Estimated by a model fitted to DFT

## P4/nmm BiOF(001) on Pnnm Bi2O2S(021)
surrogate r2SCAN+rVV10 results
separation work: 0.38 J m⁻²

## fcc platinum(100)/tetragonal Zr$_{3}$Te(100)
surrogate r2SCAN+rVV10 results
separation work: 4.78 J m⁻²

## I4/mcm TiSb2(112) on Fm-3m Pd(111)
surrogate r2SCAN+rVV10 results
separation work: 3.23 J m⁻²

## hexagonal La$_{10}$Si$_{8}$O$_{3}$(10$\bar{1}$0)/orthorhombic copper germanium telluride (121)
surrogate r2SCAN+rVV10 results
separation work: 1.9 J m⁻²

## lanthanum(111) on top of lanthanum scandate (001) (orthorhombic perovskite type)
surrogate r2SCAN+rVV10 results
remark: this method failed a lab check: a work of adhesion's change between two substrates
ideal work of separation (W$_{sep}$): 1.45 J m⁻²

## tetragonal CuAu(001)/matlockite-type lead fluorobromide (001)
surrogate r2SCAN+rVV10 results
remark: this method failed a lab check: work of separation
separation work: 0.69 J m⁻²

## tetragonal copper dialuminide (110)/trigonal silica(10$\bar{1}$0)
surrogate r2SCAN+rVV10 results
remark: this method failed a lab check: work of separation
separation work: 2.47 J m⁻²

## spinel cobalt(II,III) oxide (110)/cubic boron arsenide (110)
surrogate r2SCAN+rVV10 results
separation work: 1.99 J m⁻²

## C2/m Hf2Te(100) on P63/mmc Pt2B(0001)
surrogate r2SCAN+rVV10 results
separation work: 3.09 J m⁻²

## P21/m MoTe2(001) on Pbcn Mo2C(010)
surrogate r2SCAN+rVV10 results
separation work: 1.58 J m⁻²

## P63/mmc Ru(0001) on F-43m AlAs(110)
surrogate r2SCAN+rVV10 results
remark: this method failed a lab check: work of separation
separation work: 2.55 J m⁻²

## half-Heusler VFeSb(110)/cubic copper(I) bromide (110)
surrogate r2SCAN+rVV10 results
separation work: 1.44 J m⁻²